Estimates, from a fitted model

# ML-estimated v_T [km/sec]; ML-estimated heat of formation [eV atom⁻¹]; ML-estimated bulk modulus [GPa]; ML-estimated volume per atom [Å³]
Ti2MnC0.51N0.49: 4.3, -0.82, 175, 12.50
rhombohedral CrGeSe3 (R-3): 2.0, -0.54, 41.0, 22.3
NdAgSe2: 1.9, -1.40, 57, 25.1
Gd0.8Pr0.2Cr0.74Bi1.76: 1.7, -0.62, 65, 26.7